Estimates for ideal, clean interfaces

When P-3m1 Ta2C(10-10) on Fm-3m Pb(100) is calculated with ML-estimated r²SCAN+rVV10, the work of separation (WoS) is 2.51 J/m2.

We ran ML-estimated r²SCAN+rVV10 on the monoclinic MoTe₂ (001)/tetragonal Th₂N₂Te (101) interface (remark: this method failed a lab check: work of separation) and found that its work of separation (WoS) is 0.57 J/m2.

When the tetragonal MgH₂ (110)/TiO₂ (101) (P4₂/mnm) interface is calculated with ML-estimated r²SCAN+rVV10, the work of separation (WoS) is 1.41 J/m2.

When the orthorhombic ScGe (111)/cubic YSb (100) interface is calculated with ML-estimated r²SCAN+rVV10, the work of separation (WoS) is 1.33 J/m2.

We ran ML-estimated r²SCAN+rVV10 on the hexagonal V₂AlC (0001)/rhombohedral Ba₃As₂O₈ (0001) interface (remark: this method failed a lab check: work of separation) and found that its work of separation (WoS) is 1.25 J/m2.

We ran ML-estimated r²SCAN+rVV10 on the hexagonal PbI₂ (0001)/hexagonal CdS (0001)A interface and found that its work of separation (WoS) is 0.76 J/m2.

We ran ML-estimated r²SCAN+rVV10 on Pbcn V2C(010) on Pm-3n Nb3Au(110) and found that its work of separation (WoS) is 5.06 J/m2.

We ran ML-estimated r²SCAN+rVV10 on the orthorhombic V₆Si₅ (110)/CsCl-type YbPd (111) interface and found that its work of separation (WoS) is 3.48 J/m2.

We ran ML-estimated r²SCAN+rVV10 on the orthorhombic PdGe (111)/body-centered cubic Ta (100) interface and found that its work of separation (WoS) is 4.03 J/m2.

We ran ML-estimated r²SCAN+rVV10 on a CoAl (110)/B-terminated ReB₂ (0001) (rhenium diboride structure) stack (remark: this method has passed no lab check, and failed one on pairs that react) and found that its interfacial cleavage energy is 3.32 J/m2.

When the hexagonal WS₂ (0001)/hexagonal SrAgP (101̄0) interface is calculated with ML-estimated r²SCAN+rVV10, the work of separation (WoS) is 0.4 J/m2.

When the scheelite-type CaWO₄ (001)/orthorhombic TcP₃ (100) interface is calculated with ML-estimated r²SCAN+rVV10, the work of separation (WoS) is 0.3 J/m2.